Machine-learning estimates, not calculations

Formula, System, Functional, Remark, Transition level above valence band (+4/+2) [eV]
baddeleyite-type hafnium dioxide, Nᵢ–N_O, ML-predicted HSE06, shallow levels aren't counted, 1.02